Surrogate-model predictions

Hf0.5Zr0.5O2 in hafnia's polar orthorhombic form, with Hf and Zr in alternate (001) planes, complex of La occupying one Zr site and Si occupying one Zr site at nearest-neighbour separation
functional: ML-predicted HSE06
remark: shallow levels aren't counted
ε(+2/+1) referenced to the valence band edge: 0.44 eV

HfO2, diffusing As interstitials carrying total charge +3, polar orthorhombic
functional: ML-HSE06
migration barrier: 2.23 eV

4H-SiC, N_C + V_C complex, q = -2
functional: ML-estimated HSE06
kinetic barrier to long-range diffusion: 3.77 eV

h-BN (P63/mmc), Al_B-Cu_i pair
functional: estimated HSE06
remark: shallow levels aren't counted
transition level above valence band (+1/0): 3.3 eV

ZrO2, interstitial Ru in the +3 charge state, monoclinic
functional: ML-estimated HSE06
energy barrier for diffusion (excluding formation): 3.18 eV

β-Ga2O3 (C2/m), Mo_Ga substitution paired with a N interstitial
functional: estimated HSE06
remark: shallow levels aren't counted
transition level above valence band (+4/+3): 0.79 eV

Al, Cu_Al–V_Al pair, fcc
functional: ML-estimated r2SCAN
hopping barrier for long-range diffusion: 0.78 eV

β-Si3N4, substitutional zirconium on the silicon sublattice beside substitutional sulfur on the nitrogen sublattice
functional: surrogate HSE06
Fermi-level-dependent binding energy at the conduction band's bottom: -0.05 eV

hexagonal GaN, K on Ga's site next to Li on Ga's site
functional: surrogate HSE06
charge-neutral pair binding energy: 2.37 eV

θ-Al2O3 (C2/m), Ta on the Al sublattice directly beside K on the Al sublattice
functional: ML-HSE06
binding energy of the -2 complex: 0.35 eV

diamond (C), Al_C substitution next to interstitial Co
functional: ML-estimated HSE06
neutral binding energy: 4.65 eV

bixbyite Sc2O3, interstitial C directly beside Fe at a site normally held by Sc
functional: ML-predicted HSE06
binding energy (positive if they attract) (Fe_Sc(0) + C_i(+4) → Fe_Sc–C_i(+4)): 0.56 eV

HfSiO4 (I41/amd), Al-on-Si substitution directly beside a single P atom replacing O
functional: surrogate HSE06
binding energy (positive if they attract) (between neutral defects): 2.8 eV

zinc-blende GaAs, first-neighbour pair formed by an interstitial H atom and C on the Ga sublattice
functional: ML-estimated HSE06
equilibrium binding energy at the valence band's top: 0.73 eV

tetragonal rutile SnO2, P on the Sn sublattice paired with substitutional Mn on the Sn site at nearest-neighbour distance
functional: estimated HSE06
binding energy evaluated at the valence band's top: -0.19 eV

zinc-blende BAs, Ag replacing a B atom next to Mg replacing a B atom
functional: ML-HSE06
remark: shallow levels aren't counted
-1/-2 ionization level above the VBM: 1.13 eV